Estimates, from a fitted model

# ML-estimated zero-frequency dielectric constant; ML-estimated formation enthalpy [eV/atom]; ML-estimated band gap [eV]; ML-estimated thermal conductivity [W/(m K)]; ML-estimated average volume per atom [Å³ per atom]
Ca3Tb2GeH2O3 19.5 -2.19 1.29 1.7 16.1
Gd0.1Y0.9VO4 10.7 -3.20 3.74 8 13.4
Sr2FeGaPO3 18.2 -2.22 0.76 2.9 15.1
Y2W3MoO12 19.4 -2.65 1.07 3.6 12.3
Ho3Ta5Ti3P2O28 23.0 -3.24 3.42 1.8 12.5
NaVZnRu3O10 13.9 -1.60 0.72 2.7 11.7
V2Zn2Se7 14.3 -0.66 0.86 1.2 22
Co2Ge2O7 (C2/m) 9.4 -1.63 2.55 8 10.6
BeAlGeO4(OH) 7.1 -2.52 6.38 6.5 9.1
Ca2MgPt2O7 11.5 -2.00 2.10 4.1 11.6
Si2AgBr9 4.62 -0.88 3.81 0.45 33
Na0.06Rb0.94FeF3 7.5 -2.76 4.63 2.2 14.5
Cu2ZrSnO6 16.4 -2.01 2.48 3.8 11.5
VNiAgO4 9.2 -1.63 2.09 1.9 11.8
Co3CaMg2Te2O12 11.7 -1.96 2.73 2.9 10.9
Ba0.108Sr2.592La1.2IrO7.35 19.6 -2.63 1.15 1.8 14.7
K3RbBH7 6.9 -0.35 4.78 1.3 17.1
LaScSe3 22.6 -2.10 1.33 1.3 25
La0.73Ca0.27HgO3 17.9 -1.96 2.56 1.4 15.4
ZnSb2Te4 (P42/mbc) 53 -0.24 0.54 0.78 31
NbGeBiO6 54 -2.12 3.22 1.9 12.9
Eu0.99Bi0.01VO4 11.8 -3.06 3.27 4.5 13.8
Rb3Mn2O4 9.9 -1.83 1.84 1.6 18.3
Ca0.75Ba2.25Tl2O6 20.2 -2.07 2.25 1.5 16.9
K2Fe3OF7 8.7 -2.58 2.77 2.2 13.8
Sr0.9955Pr0.003Ti0.08Zr0.92O3 45.3 -3.65 4.67 3.9 13.6
P0.08In1.92Se3 14.9 -0.59 1.75 1.0 28
Ti3Re2SnPbO14 92 -2.34 1.94 2.1 11.8
BaGeTeSe6 14.1 -0.67 1.59 0.64 29
Ca2SmPO6 14.3 -3.42 5.92 2.1 12.8
Na4Mg4Si2Mo3O16 8.5 -2.59 2.83 3.5 11.1
YZn4B3O10 9.1 -2.50 3.94 3.5 11.0